{"formula": "Ca2Ru2Fe", "sg": "Immm", "xc": "ML-r2SCAN", "lightness in the CIE L*a*b* color space": 79}
{"formula": "BaAuIn11", "sg": "C2/m", "xc": "ML-r2SCAN", "lightness in the CIE L*a*b* color space": 92}
{"formula": "YZr2Sn", "sg": "Cmcm", "xc": "ML-r2SCAN", "lightness in the CIE L*a*b* color space": 76}
{"formula": "LaZr10V", "sg": "Pmmm", "xc": "ML-r2SCAN", "lightness in the CIE L*a*b* color space": 81}
{"formula": "Ba2ZnSi", "sg": "Pmn21", "xc": "ML-r2SCAN", "lightness in the CIE L*a*b* color space": 71}
{"formula": "Y2Ir2Ga", "sg": "C2/c", "xc": "ML-r2SCAN", "lightness in the CIE L*a*b* color space": 74}
{"formula": "Mg3Ru2PdSn3", "sg": "P-62m", "xc": "ML-r2SCAN", "lightness in the CIE L*a*b* color space": 71}
{"formula": "Sn6PtRhAu", "sg": "P-4m2", "xc": "ML-r2SCAN", "lightness in the CIE L*a*b* color space": 83}
{"formula": "La9V2GeP12", "sg": "P63mc", "xc": "ML-r²SCAN+rVV10", "lightness in the CIE L*a*b* color space": 68}
{"formula": "CaLaCu10", "sg": "R3", "xc": "ML-r2SCAN", "lightness in the CIE L*a*b* color space": 81}
{"formula": "BaCaGa", "sg": "C2/m", "xc": "ML-r2SCAN", "lightness in the CIE L*a*b* color space": 79}
{"formula": "Ba10Cu12Ag18P25", "sg": "Cm", "xc": "ML-r2SCAN", "lightness in the CIE L*a*b* color space": 65}
{"formula": "SrPtAl11", "sg": "I4/m", "xc": "ML-r2SCAN", "lightness in the CIE L*a*b* color space": 90}
{"formula": "NiZnGe", "sg": "P4/nmm", "xc": "ML-r2SCAN", "lightness in the CIE L*a*b* color space": 74}
{"formula": "NbTc4Si3", "sg": "I4/mcm", "xc": "ML-r2SCAN", "lightness in the CIE L*a*b* color space": 78}
{"formula": "Sr3Ga19Ag8Pd4", "sg": "Pnma", "xc": "ML-r2SCAN", "lightness in the CIE L*a*b* color space": 85}
{"formula": "Sr2Ti3Pt2Au3", "sg": "Pc", "xc": "ML-r2SCAN", "lightness in the CIE L*a*b* color space": 76}
{"formula": "MgAl4", "sg": "P4/nbm", "xc": "ML-r2SCAN", "lightness in the CIE L*a*b* color space": 95}
{"formula": "V4C2S", "sg": "P-6m2", "xc": "ML-r2SCAN", "lightness in the CIE L*a*b* color space": 79}
{"formula": "Y2Ga7Cu", "sg": "P-4m2", "xc": "ML-r2SCAN", "lightness in the CIE L*a*b* color space": 83}
{"formula": "Y2MgGa3Pd", "sg": "C2/m", "xc": "ML-r2SCAN", "lightness in the CIE L*a*b* color space": 77}
{"formula": "PaNiAg4", "sg": "P4/nmm", "xc": "ML-r2SCAN", "lightness in the CIE L*a*b* color space": 81}
{"formula": "Rh2MnMo", "sg": "P4/mmm", "xc": "ML-r2SCAN", "lightness in the CIE L*a*b* color space": 84}
{"formula": "Sc6Sb3Ge2Se", "sg": "C2/m", "xc": "ML-r2SCAN", "lightness in the CIE L*a*b* color space": 71}
{"formula": "Ba2Ca7Zn4RhAu10", "sg": "R-3m", "xc": "ML-r2SCAN", "lightness in the CIE L*a*b* color space": 82}
{"formula": "Y3SnAu6Ge4", "sg": "Imm2", "xc": "ML-r2SCAN", "lightness in the CIE L*a*b* color space": 79}
{"formula": "La5SnBi4", "sg": "I4/m", "xc": "ML-r²SCAN+rVV10", "lightness in the CIE L*a*b* color space": 64}
{"formula": "YScRh4", "sg": "F-43m", "xc": "ML-r2SCAN", "lightness in the CIE L*a*b* color space": 86}
{"formula": "Cu5AuMg2", "sg": "I4/mmm", "xc": "ML-r2SCAN", "lightness in the CIE L*a*b* color space": 86}
{"formula": "Ca2Pt4ZnIn3", "sg": "P-4m2", "xc": "ML-r2SCAN", "lightness in the CIE L*a*b* color space": 83}
{"formula": "Hf2Ag3Ge", "sg": "R3m", "xc": "ML-r2SCAN", "lightness in the CIE L*a*b* color space": 79}
{"formula": "MgZrPd3", "sg": "C2/m", "xc": "ML-r2SCAN", "lightness in the CIE L*a*b* color space": 76}